Approximate values from a learned model for known or invented materials:

Task: estimate the ML-r²SCAN result for YCuAg2TeSe2 (R3m).
Answer: CBM effective mass 0.30 mₑ

Q: What does ML-r²SCAN, quasi-harmonic to first order give for cubic MoWPb₂O₈ (Fm3̄m, No. 225)?
A: The r²SCAN orientation-averaged coefficient of linear thermal expansion at room temperature is 14.1 ×10⁻⁶ K⁻¹.

Task: estimate the ML-r²SCAN+rVV10 result for orthorhombic Nd₃N₂SeCl (Pnma, No. 62) (remark: 4f levels left out).
Answer: predicted E_gap 1.59 eV

Task: estimate the ML-HSE result for monoclinic RhCrCl₆ (C2, No. 5).
Answer: predicted E_gap 3.17 eV

Q: What does ML-r²SCAN give for Fe–W–Ca–P amorphous alloy (50 at.% Fe, 27 at.% W, 19 at.% Ca and 4 at.% P) (remark: a learned potential made the glass; the modulus is about 15% above a fully relaxed glass's)?
A: The Young modulus is 80 GPa.

Q: What does ML-r²SCAN give for Mg5Mo (Cmmm)?
A: The predicted E_gap is 0.00 eV.

Task: estimate the ML-r²SCAN+rVV10 result for tetragonal MgCuAuSiTe₄ (I4̄, No. 82) (temperature: 300).
Answer: direction-averaged phonon thermal conductivity of the isotopically pure crystal at room temperature from the Boltzmann transport equation with r2SCAN 0.71 W m-1 K-1

Task: estimate the ML-r²SCAN+rVV10 result for amorphous Zr36Hf35Al29 oxynitride with 12% N (remark: a learned potential made the glass).
Answer: volumetric mass density 6.56 g/cm³